# A fitted model's guesses for known or invented materials (not first-principles results)

With ML-r2SCAN+rVV10 on a learned potential's paths, we obtain for interstitial copper diffusion in orthorhombic BaAgCuTe3 (barium silver copper telluride) (Cmcm, no. 63) (ion charge: 1, path: the easiest) an E_mig of 0.31 eV.